Surrogate-model predictions

ML-estimated r2SCAN run on GaAs (F-43m), Co migration by the interstitial mechanism, zinc-blende, charge +2 finished: migration energy = 0.49 eV